Machine-learning estimates, not calculations

We ran ML-estimated HSE06 on a nearest-neighbor pair of a Mn_i interstitial and tungsten on the boron site in BN (space group F-43m) and found that its association energy for W_B(+2) + Mn_i(+1) → W_B–Mn_i(+3) is -0.38 eV.
We ran ML-predicted HSE06 on S on the Si sublattice immediately neighbouring the O_C substitutional defect in 4H-SiC (space group P63mc) and found that its complex binding energy for total charge +2 is 2.16 eV.
We ran ML-estimated HSE06 on a complex of Sc at a Ga site and an extra, interstitial Co atom in wurtzite GaN and found that its binding energy (attraction positive) for Sc_Ga(0) + Co_i(+3) → Sc_Ga–Co_i(+3) is 0.22 eV.
We ran estimated HSE06 on P on O's site next to Si on La's site in hexagonal La2O3 (space group P-3m1) and found that its stabilization energy of the pair in P_O(-1) + Si_La(-1) → P_O–Si_La(-2) is 1.08 eV.